Surrogate-model predictions

| Formula | Space group | Case | Theory | Remark | Result |
|---|---|---|---|---|---|
| 4H-SiC | P63mc | K_Si-P_Si complex | ML-HSE06 | - | neutral binding energy 3.04 eV |
| m-HfO2 | - | Li_i interstitial beside interstitial H | ML-estimated HSE06 | shallow levels aren't counted | energy of the 0/-2 transition below the conduction band bottom 0 eV |